Estimates, from a fitted model

Columns: ML-estimated high-frequency dielectric constant; ML-estimated compression modulus [GPa]; ML-estimated static dielectric constant; ML-estimated enthalpy of formation ΔH_f [eV per atom]; ML-estimated characteristic Debye temperature [K]
FeGdSrO4 | 4.8, 140, 24.8, -2.94, 430
Fe12Mg2Sr2O22 | 4.8, 151, 16.2, -2.04, 502
Eu6NaSi3N12 | 7.2, 134, 17.2, -1.27, 401
Ge2Bi2S4Se | 13, 41.0, 57, -0.38, 209
Pr3Te4Br5O10 | 4.2, 38.5, 12.9, -2.01, 210
CsSmBr4 | 3.1, 13.4, 7.7, -2.22, 122
MgGa1.95Bi0.05O4 | 3.3, 179, 10.1, -2.53, 595
MoW2CaO7 | 6.7, 152, 18.2, -2.32, 422
Fe0.33Cu0.67Cr2S4 | 11, 90, 14.1, -0.81, 369
Ho0.8In1.2O3 [Ia-3] | 3.8, 165, 11.7, -2.75, 408
RbBr0.05I0.95 | 2.6, 11.5, 4.81, -1.73, 110
Zn2NBr0.59I0.41 | 4.7, 70, 9.4, -0.57, 275
CuAl2B2O7 | 3.0, 157, 7.0, -2.74, 725
ZnBr | 4.2, 18.8, 7.5, -0.95, 158
FeI3 | 6.0, 12.8, 6.6, -0.30, 120